Compound	Symmetry	Functional	Energy spacing of the two uppermost valence bands [eV]
C3H11NO7As2Zn	P-1	ML-r2SCAN+rVV10	0.010